Surrogate-model predictions

| formula | functional | remark | work of separation (WoS) [J m-2] |
|---|---|---|---|
| chalcopyrite ZnSnSb2 (110) with a rhombohedral B6As (10-11) overlayer | ML-predicted r2SCAN+rVV10 | - | 2.31 |
| P63/mmc Ta3AlC2(0001) on P63/mmc Pm(0001) | ML-predicted r2SCAN+rVV10 | - | 3.3 |
| tetragonal K2PdCl4 (100) with a fcc Ac (111) overlayer | ML-predicted r2SCAN+rVV10 | this method failed a lab check: work of separation | 1.95 |
| rhombohedral InSe (0001) with a hexagonal InN (0001)B overlayer | ML-predicted r2SCAN+rVV10 | - | 0.37 |
| orthorhombic InS (100) with a cubic BaSnO3 (110) overlayer | ML-predicted r2SCAN+rVV10 | - | 0.64 |
| monoclinic ScNbO4 (010) with an orthorhombic W2C (010) overlayer | ML-predicted r2SCAN+rVV10 | this method failed a lab check: work of separation | 2.78 |
| rhombohedral RbErS2 (10-14) with a cubic TiPtGe (110) overlayer | ML-predicted r2SCAN+rVV10 | - | 1.18 |
| R-3m Bi(01-12) on R-3m KLaTe2(10-14) | ML-predicted r2SCAN+rVV10 | this method failed a lab check: work of separation | 0.47 |
| tetragonal FeGa3 (101) with a trigonal CaMg2N2 (0001) overlayer | ML-predicted r2SCAN+rVV10 | - | 1.45 |
| tetragonal ZnGeAs2 (100) with a cubic RbBr (100) overlayer | ML-predicted r2SCAN+rVV10 | - | 0.16 |
| hexagonal CdSe (10-10) with a hexagonal Ta4AlC3 (0001) overlayer | ML-predicted r2SCAN+rVV10 | this method failed a lab check: work of separation | 1.9 |
| R-3m MoB2(10-11) on P4/mmm TaRu(101) | ML-predicted r2SCAN+rVV10 | - | 5.5 |